{"compound": "LiPd6Te2", "space_group": "P-62m", "method": "ML-DFT-r2SCAN", "interband ε2 (1.5 eV)": 24}
{"compound": "Ti8Np2C3N6", "space_group": "No. 8", "method": "ML-DFT-r2SCAN", "elastic constant (C13) [GPa]": 117}